Crystal, Method, Remark, Result
β-AlGaO3/β-Al0.75In0.5Ga0.75O3 on β-Al0.5Ga1.5O3(−201), an ML model of a dielectric-dependent hybrid + SOC, this method failed a lab check, barrier height for electrons going from β-AlGaO₃ to β-Al₀.₇₅In₀.₅Ga₀.₇₅O₃ -0.7 eV
junction between PbTiO₃ and AgTa₀.₂₅Sb₀.₇₅O₃ on KTaO₃(001), an ML model of a dielectric-dependent hybrid + SOC, this method failed a lab check, barrier height for electrons going from PbTiO₃ to AgTa₀.₂₅Sb₀.₇₅O₃ -1.1 eV
junction between β-Al₀.₇₅In₀.₅Ga₀.₇₅O₃ and β-Al₁.₂₅In₀.₅Ga₀.₂₅O₃ on β-Al₁.₂₅In₀.₂₅Ga₀.₅O₃(001), an ML model of a dielectric-dependent hybrid + SOC, this method failed a lab check, barrier height for electrons going from β-Al₀.₇₅In₀.₅Ga₀.₇₅O₃ to β-Al₁.₂₅In₀.₅Ga₀.₂₅O₃ 0.4 eV
junction between PbTiO₃ and Sr₀.₅Ca₀.₅Zr₀.₅Hf₀.₅O₃ on Ba₀.₅Sr₀.₅TiO₃(001), an ML model of a dielectric-dependent hybrid + SOC, this method failed a lab check, barrier height for electrons going from PbTiO₃ to Sr₀.₅Ca₀.₅Zr₀.₅Hf₀.₅O₃ 2.3 eV
β-Al0.25Ga1.75O3/β-Al0.75In0.5Ga0.75O3 on β-Al0.75Ga1.25O3(001), an ML model of a dielectric-dependent hybrid + SOC, this method failed a lab check, barrier height for electrons going from β-Al₀.₂₅Ga₁.₇₅O₃ to β-Al₀.₇₅In₀.₅Ga₀.₇₅O₃ -0.2 eV
junction between β-Ga₂O₃ and β-Al₁.₅In₀.₅O₃ on β-Al₀.₅In₀.₅GaO₃(010), an ML model of a dielectric-dependent hybrid + SOC, this method failed a lab check, barrier height for electrons going from β-Ga₂O₃ to β-Al₁.₅In₀.₅O₃ 0.9 eV
junction between YGaO₃ and NaSbO₃ on SrTiO₃(001), an ML model of a dielectric-dependent hybrid + SOC, this method failed a lab check, barrier height for electrons going from YGaO₃ to NaSbO₃ -3.3 eV
Ba0.5Ca0.5Hf0.25Ti0.75O3/LaScO3 on PbTiO3(001), an ML model of a dielectric-dependent hybrid + SOC, this method failed a lab check, barrier height for electrons going from Ba₀.₅Ca₀.₅Hf₀.₂₅Ti₀.₇₅O₃ to LaScO₃ 2.7 eV
junction between KNbO₃ and Ba₀.₅Pb₀.₅Hf₀.₇₅Ge₀.₂₅O₃ on LaScO₃(001), an ML model of a dielectric-dependent hybrid + SOC, this method failed a lab check, barrier height for electrons going from KNbO₃ to Ba₀.₅Pb₀.₅Hf₀.₇₅Ge₀.₂₅O₃ 1.9 eV
LaGaO3/NaNbO3 on SrTiO3(001), an ML model of a dielectric-dependent hybrid + SOC, this method failed a lab check, barrier height for electrons going from LaGaO₃ to NaNbO₃ -2.4 eV
junction between β-Al₁.₂₅In₀.₂₅Ga₀.₅O₃ and β-AlIn₀.₅Ga₀.₅O₃ on β-Sc₂O₃(001), an ML model of a dielectric-dependent hybrid + SOC, this method failed a lab check, barrier height for electrons going from β-Al₁.₂₅In₀.₂₅Ga₀.₅O₃ to β-AlIn₀.₅Ga₀.₅O₃ -0.5 eV
La0.5Y0.5InO3/BaSnO3 on PrScO3(001), an ML model of a dielectric-dependent hybrid + SOC, this method failed a lab check, barrier height for electrons going from La₀.₅Y₀.₅InO₃ to BaSnO₃ -2.1 eV
junction between β-In₀.₂₅Ga₁.₇₅O₃ and β-Al₁.₅Ga₀.₅O₃ on β-Ga₂O₃(2̄01), an ML model of a dielectric-dependent hybrid + SOC, this method failed a lab check, barrier height for electrons going from β-In₀.₂₅Ga₁.₇₅O₃ to β-Al₁.₅Ga₀.₅O₃ 1.2 eV
junction between PbHf₀.₇₅Sn₀.₂₅O₃ and PbSnO₃ on NdScO₃(001), an ML model of a dielectric-dependent hybrid + SOC, this method failed a lab check, barrier height for electrons going from PbHf₀.₇₅Sn₀.₂₅O₃ to PbSnO₃ -0.4 eV
junction between PbSnO₃ and LaScO₃ on Ba₀.₅Sr₀.₅TiO₃(001), an ML model of a dielectric-dependent hybrid + SOC, this method failed a lab check, barrier height for electrons going from PbSnO₃ to LaScO₃ 2.6 eV
junction between Sr₀.₅Pb₀.₅Zr₀.₇₅Ti₀.₂₅O₃ and Ba₀.₅Pb₀.₅TiO₃ on SrTiO₃(001), an ML model of a dielectric-dependent hybrid + SOC, this method failed a lab check, barrier height for electrons going from Sr₀.₅Pb₀.₅Zr₀.₇₅Ti₀.₂₅O₃ to Ba₀.₅Pb₀.₅TiO₃ -1.0 eV
junction between LaAlO₃ and NaSbO₃ on LaLuO₃(001), an ML model of a dielectric-dependent hybrid + SOC, this method failed a lab check, barrier height for electrons going from LaAlO₃ to NaSbO₃ -2.9 eV
KTaO3/CaZr0.75Ti0.25O3 on SrTiO3(001), an ML model of a dielectric-dependent hybrid + SOC, this method failed a lab check, barrier height for electrons going from KTaO₃ to CaZr₀.₇₅Ti₀.₂₅O₃ 1.1 eV
junction between LaGaO₃ and PbTi₀.₇₅Ge₀.₂₅O₃ on SrZr₀.₅Sn₀.₅O₃(001), an ML model of a dielectric-dependent hybrid + SOC, this method failed a lab check, barrier height for electrons going from LaGaO₃ to PbTi₀.₇₅Ge₀.₂₅O₃ -1.9 eV
junction between SrHf₀.₅Ti₀.₅O₃ and KTa₀.₅Nb₀.₅O₃ on KNbO₃(001), an ML model of a dielectric-dependent hybrid + SOC, this method failed a lab check, barrier height for electrons going from SrHf₀.₅Ti₀.₅O₃ to KTa₀.₅Nb₀.₅O₃ -1.3 eV
La0.5Y0.5ScO3/LaLuO3 on SrHf0.5Ti0.5O3(001), an ML model of a dielectric-dependent hybrid + SOC, this method failed a lab check, barrier height for electrons going from La₀.₅Y₀.₅ScO₃ to LaLuO₃ 0.7 eV
junction between β-Al₀.₅In₀.₂₅Ga₁.₂₅O₃ and β-Al₁.₅In₀.₅O₃ on β-Al₀.₅Ga₁.₅O₃(001), an ML model of a dielectric-dependent hybrid + SOC, this method failed a lab check, barrier height for electrons going from β-Al₀.₅In₀.₂₅Ga₁.₂₅O₃ to β-Al₁.₅In₀.₅O₃ 0.6 eV
KNbO3/K0.5Ag0.5TaO3 on LaAl0.75Sc0.25O3(001), an ML model of a dielectric-dependent hybrid + SOC, this method failed a lab check, barrier height for electrons going from KNbO₃ to K₀.₅Ag₀.₅TaO₃ 0.8 eV
junction between β-Al₀.₅Ga₁.₅O₃ and β-Al₁.₅In₀.₅O₃ on β-AlGaO₃(010), an ML model of a dielectric-dependent hybrid + SOC, this method failed a lab check, barrier height for electrons going from β-Al₀.₅Ga₁.₅O₃ to β-Al₁.₅In₀.₅O₃ 0.2 eV
junction between KTaO₃ and SrZr₀.₅Sn₀.₅O₃ on LaInO₃(001), an ML model of a dielectric-dependent hybrid + SOC, this method failed a lab check, barrier height for electrons going from KTaO₃ to SrZr₀.₅Sn₀.₅O₃ 2.5 eV
Ba0.5Pb0.5HfO3/PbSnO3 on SrTiO3(001), an ML model of a dielectric-dependent hybrid + SOC, this method failed a lab check, barrier height for electrons going from Ba₀.₅Pb₀.₅HfO₃ to PbSnO₃ -0.8 eV
junction between K₀.₅Ag₀.₅NbO₃ and PbTiO₃ on SrTiO₃(001), an ML model of a dielectric-dependent hybrid + SOC, this method failed a lab check, barrier height for electrons going from K₀.₅Ag₀.₅NbO₃ to PbTiO₃ 0.5 eV
junction between La₀.₅Y₀.₅ScO₃ and YSc₀.₂₅In₀.₇₅O₃ on NaNbO₃(001), an ML model of a dielectric-dependent hybrid + SOC, this method failed a lab check, barrier height for electrons going from La₀.₅Y₀.₅ScO₃ to YSc₀.₂₅In₀.₇₅O₃ -0.8 eV
junction between β-AlGaO₃ and β-In₀.₅Ga₁.₅O₃ on β-Ga₂O₃(001), an ML model of a dielectric-dependent hybrid + SOC, this method failed a lab check, barrier height for electrons going from β-AlGaO₃ to β-In₀.₅Ga₁.₅O₃ -1.2 eV
junction between NaTaO₃ and CaSn₀.₅Ge₀.₅O₃ on SrTiO₃(001), an ML model of a dielectric-dependent hybrid + SOC, this method failed a lab check, barrier height for electrons going from NaTaO₃ to CaSn₀.₅Ge₀.₅O₃ 0.0 eV
junction between CaSnO₃ and NaNbO₃ on PbSnO₃(001), an ML model of a dielectric-dependent hybrid + SOC, this method failed a lab check, barrier height for electrons going from CaSnO₃ to NaNbO₃ -0.7 eV
junction between Ba₀.₅Sr₀.₅Hf₀.₂₅Ti₀.₇₅O₃ and PbSn₀.₅Ti₀.₅O₃ on BaHf₀.₂₅Ti₀.₇₅O₃(001), an ML model of a dielectric-dependent hybrid + SOC, this method failed a lab check, barrier height for electrons going from Ba₀.₅Sr₀.₅Hf₀.₂₅Ti₀.₇₅O₃ to PbSn₀.₅Ti₀.₅O₃ 0.4 eV